# Estimates from a network trained on simulations for known or invented materials

crystal  symmetry  theory  result
Ti4InC2Sb  P-6m2  ML-r2SCAN  density 6.3 g/cm^3
Rb3FrSc2F9  P-3m1  ML-r2SCAN  net magnetization 0.04 μ_B/atom